Learned estimates of DFT results for known or invented materials

Crystal	Space group	Case	Theory	Remark	Result
Si0.71875Ge0.28125/Si0.03125Ge0.96875 on Si0.5Ge0.5(001)	-	-	ML-HSE06 with spin–orbit coupling	this method failed a lab check	conduction-band offset (Si0.03125Ge0.96875 minus Si0.71875Ge0.28125) 0.44 eV
Ir(001) on Li3PO4(010) (lithiophosphate structure)	-	-	ML-r2SCAN+rVV10 with HSE06 band edges	-	n-type Schottky barrier 4.58 eV
nickel mercury selenide (NiHg2Se3)	Imm2, No. 44	(110) slab	ML-r2SCAN+rVV10	-	work function Φ 5.42 eV
amorphous 61.5SiO2–18.8TiO2–15.6CaO–4.2Al2O3 (mol%)	-	-	ML-DFT-r2SCAN	a learned potential made the glass	εs 7.25
copper scandium nitride (CuSc6N4)	Cmcm, No. 63	(130) slab	ML-DFT-r2SCAN	-	surface energy σ 1.39 J/m^2
hexagonal Co(10-11)/ZnTe(100)	-	-	ML-r2SCAN+rVV10 with HSE06 band edges	this method failed a lab check	n-type Schottky barrier 1.58 eV
yttrium aluminum phosphide (YAl7P8)	P-4m2, No. 115	-	ML-r2SCANh	without LO-TO splitting	highest Γ-point phonon frequency 476 1/cm
barium scandium tungsten oxide (Ba2ScWO6)	R-3m, No. 166	-	ML-r2SCAN+U	-	predicted band gap 0.86 eV